Learned estimates of DFT results (not calculations).

Calculations on Mg2Cu2Ge in C2/c with ML-DFT (r2SCAN) yield an estimated energy gap of 0.00 eV.
With ML-hybrid DFT (HSE06), we obtain for Na4La3Cu3SiS10 in C2/c, no. 15 an estimated energy gap of 2.69 eV.
With ML-r2SCAN+rVV10, we obtain for Ba2Mg2RuO2 in I4/mmm, no. 139 a ΔEf of -1.56 eV atom⁻¹.
Calculations on a dilute La solute in Ir in Fm-3m with ML-DFT (r2SCAN) yield an impurity solution energy relative to its pure element of 1.77 eV.
With ML-hybrid DFT (HSE06), we obtain for Ag3RuCl8 in C222, no. 21 an estimated energy gap of 0.00 eV.
With ML-r2SCAN+U, we obtain for the (10-2) facet of BaPbVO(PO4)2 in P21/c, no. 14 a surface energy of 0.55 J/m^2.
Calculations on C10H6Br2O2 in P21/c, no. 14 with ML-G0W0 with spin-orbit coupling yield an estimated energy gap of 4.59 eV.
Calculations on the a-SiO2/a-HfO2 interface with Sc–Ge oxide interlayer (cation ratio 50:50) with ML-DFT (r2SCAN) (remark: a learned potential made the glass; this method failed a lab check; the HfO2 is largely crystalline) yield a Vt shift of -0.084 V.
With ML-DFT (r2SCAN), we obtain for the (02-21) facet of RbYZnTeSe2 in R3m, no. 160 a surface energy of 0.40 J/m^2.
With ML-r2SCAN+rVV10 with HSE06 band edges, we obtain for hafnium (0001) on top of rhombohedral trifluoride-structured aluminum fluoride (01−12) an Ec − EF at the interface of 2.77 eV.
Calculations on the (101) facet of InAl3N4 in I-42m, no. 121 with ML-DFT (r2SCAN) yield a VBM depth below vacuum of 5.29 eV.
Calculations on Sn-doped Au at 600 K with ML-DFT (r2SCAN) yield a grain boundary segregation free energy of -0.33 eV.
Calculations on AgAlTeSe in Cc, no. 9 with ML-hybrid DFT (HSE06) yield an estimated energy gap of 2.13 eV.
Calculations on VCr3C in Pm-3m, no. 221 with ML-DFT (r2SCAN) yield a shear modulus G of 146 GPa.
Calculations on an antimony (0001) contact to ML MoSSe (Se side down) with ML-r2SCAN+rVV10 yield an unrelaxed work of separation W_sep of 0.24 J/m^2.
Calculations on V(Ca) in RaCaSe2 in P4/nmm, no. 129 (in the growth that favours it most) with ML-r2SCAN+rVV10 with HSE06 band edges (remark: further charges may be stable) yield a midgap formation energy of 0.97 eV.